Estimates, from a fitted model

# ML-estimated Young's modulus [GPa]; ML-estimated point of fusion [kelvin]; ML-estimated highest phonon frequency [cm^-1]; ML-estimated total thermal conductivity [W/(m K)]; ML-estimated Hill shear modulus [gigapascals]
Ce3 Fe4 Si6 180 1700 419 3.58 70
Ge2Au 94 760 217 18.4 34
Hf1 Ni2 Sb2 Zn1 (#216) 136 1400 233 3.04 53
Cu1 Lu1 104 1400 139 43.2 39
Ba1 O3 W1 230 2200 554 42.8 90
C3 Ca2 N1 V2 189 2100 1147 8.1 76
Ti1.91Cr1.09 127 1600 306 16.5 47
Ag2S0.93Se0.07 27.3 1000 296 0.282 10
Ti0.55Ta0.374Nb0.066V0.01C 510 3300 727 24.8 210
In1 S4 Sb1 37.4 900 383 1.54 15
S4 Se1 Zr1 37.6 990 470 3.16 15
Ti0.11W0.89C 591 3100 743 37.0 260
V0.01Cr0.99 279 2100 303 41.4 120
BeCo2I6 20.6 720 460 1.37 8.0
Ce1 Ir6 277 2400 238 22.0 100
Mn3 N1 227 1600 572 12.3 90
Co1 F4 Zn1 96 1200 537 3.07 37
C4 Ru1 Si1 Ti6 319 2500 660 11.7 130
Ca1 Cr1 O3 Rb1 115 1800 655 2.17 45
As1 C1 Cr2 (#194) 233 1700 668 14.1 90
Fe3.72Ge0.28N0.95 174 1300 610 7.2 63
Pb0.86Ba0.14TiS3 (#99) 55 1200 411 0.73 22
C1 Ni1 Pt1 178 1300 816 14.7 68
Pt0.98Rh0.02 166 2000 194 60 64
barium phosphide (#164) 41.5 1600 230 1.04 16
Hf0.9Zr0.1Al2 220 1900 410 19.6 90
Cu2Ga0.2Ge0.8Se3 59 1000 288 1.66 23
Pr2Ge2O7 140 1700 838 2.16 53
HfC0.679O0.291 379 3500 632 32.5 160
Ti0.63In0.37 (P63/mmc) 114 1600 283 3.42 42
SnP0.9La0.1 (#225) 96 990 264 9.9 38
Lu3TaO7 217 2500 886 1.37 90